Output of a DFT surrogate for known or invented materials (not simulated directly)

According to ML-r2SCAN, UO2F2 (space group Pnma) (at 300 K) has a lattice thermal conductivity κ_pure of isotopically pure material of 2.3 W/m·K.
According to ML-r2SCAN+rVV10, Au3 P6 Si3 Sn2 (space group I4̄3m) (temperature: 300) has a directionally averaged lattice thermal conductivity κl at 300 K for a monoisotopic composition (Peierls–Boltzmann equation, r2SCAN) of 0.7 W/m·K.
At the ML-r2SCAN+rVV10 level, C₁₃H₁₁N₃O₂Os (space group P1̄) (at a temperature of 300 K) shows a lattice thermal conductivity κ_pure of isotopically pure material of 1.7 W/m·K.
At the ML-r2SCAN+rVV10 level, ZrW2O8 (space group C2/m) shows a directionally averaged lattice thermal conductivity κl at 300 K for a monoisotopic composition (Peierls–Boltzmann equation, r2SCAN) of 3.2 W/m·K.
According to ML-r2SCAN, Cs2 F5 Hf1 K1 O1 (space group I4mm) (at a temperature of 300 K) has a lattice thermal conductivity κ_pure of isotopically pure material of 0.9 W/m·K.
At the ML-r2SCAN+U level, Co2 Cu2 Mg1 O8 Pb1 (space group Pnma) (at a temperature of 300 K) shows a lattice thermal conductivity κ_pure of isotopically pure material of 10 W/m·K.
According to ML-r2SCAN, Ga1 O6 Sc1 Se1 (space group P3̄1c) has a directionally averaged lattice thermal conductivity κl at 300 K for a monoisotopic composition (Peierls–Boltzmann equation, r2SCAN) of 11 W/m·K.
According to ML-r2SCAN+D4, gallium sulfide (Ga₂S₃) (space group P6₃cm) (temperature: 300) has a directionally averaged lattice thermal conductivity κl at 300 K for a monoisotopic composition (Peierls–Boltzmann equation, r2SCAN) of 10 W/m·K.
According to ML-r2SCAN, K2GeSi6O15 (space group Cc) (temperature: 300) has a directionally averaged lattice thermal conductivity κl at 300 K for a monoisotopic composition (Peierls–Boltzmann equation, r2SCAN) of 1.3 W/m·K.
At the ML-r2SCAN+rVV10 level, AgBeAlSe3 (space group P21) shows a directionally averaged lattice thermal conductivity κl at 300 K for a monoisotopic composition (Peierls–Boltzmann equation, r2SCAN) of 2.4 W/m·K.
At the ML-r2SCAN+U level, lutetium vanadium oxide (Lu₂V₃O₈) (space group C2/m) (at a temperature of 300 K) shows a lattice thermal conductivity κ_pure of isotopically pure material of 9 W/m·K.
At the ML-r2SCAN level, Ni1 O6 Pt1 Si2 (space group Cmmm) (at a temperature of 300 K) shows a lattice thermal conductivity κ_pure of isotopically pure material of 20 W/m·K.
At the ML-r2SCAN+rVV10 level, strontium scandium sulfide (SrSc₂S₄) (space group Pnma) shows a directionally averaged lattice thermal conductivity κl at 300 K for a monoisotopic composition (Peierls–Boltzmann equation, r2SCAN) of 4 W/m·K.
At the ML-r2SCAN+rVV10 level, potassium copper uranium selenide (KCuUSe₃) (space group Cmcm) (at a temperature of 300 K) shows a lattice thermal conductivity κ_pure of isotopically pure material of 2.0 W/m·K.
According to ML-r2SCAN, CsGaO2 (space group Pna21) has a directionally averaged lattice thermal conductivity κl at 300 K for a monoisotopic composition (Peierls–Boltzmann equation, r2SCAN) of 1.4 W/m·K.
According to ML-r2SCAN, Al5 Au10 Ga3 O20 Sc2 (space group P1̄) has a directionally averaged lattice thermal conductivity κl at 300 K for a monoisotopic composition (Peierls–Boltzmann equation, r2SCAN) of 12 W/m·K.
According to ML-r2SCAN+rVV10, C₁₀H₃₂CuN₂O₁₄P₄ (space group P1̄) (at a temperature of 300 K) has a lattice thermal conductivity κ_pure of isotopically pure material of 1.6 W/m·K.
According to ML-r2SCAN+rVV10, protactinium iodide (PaI₂) (space group R3m) has a directionally averaged lattice thermal conductivity κl at 300 K for a monoisotopic composition (Peierls–Boltzmann equation, r2SCAN) of 4 W/m·K.
According to ML-r2SCAN+U, Y7Ta3O18 (space group P-1) (at 300 K) has a lattice thermal conductivity κ_pure of isotopically pure material of 4 W/m·K.
At the ML-r2SCAN+rVV10 level, indium tin selenide (In₂SnSe) (space group I4̄2d) (at a temperature of 300 K) shows a lattice thermal conductivity κ_pure of isotopically pure material of 4 W/m·K.
At the ML-r2SCAN+rVV10 level, Cs2SrSnS4 (space group C2/c) (temperature: 300) shows a directionally averaged lattice thermal conductivity κl at 300 K for a monoisotopic composition (Peierls–Boltzmann equation, r2SCAN) of 0.5 W/m·K.
According to ML-r2SCAN, As3 Br1 O12 Sr5 (space group P6₃/m) (at a temperature of 300 K) has a lattice thermal conductivity κ_pure of isotopically pure material of 1.0 W/m·K.
According to ML-r2SCAN, Ge1 Li2 Mg1 O4 (space group Pc) has a directionally averaged lattice thermal conductivity κl at 300 K for a monoisotopic composition (Peierls–Boltzmann equation, r2SCAN) of 17 W/m·K.
According to ML-r2SCAN, Na10 O9 Pt5 Se6 (space group C2/m) (at a temperature of 300 K) has a lattice thermal conductivity κ_pure of isotopically pure material of 3.2 W/m·K.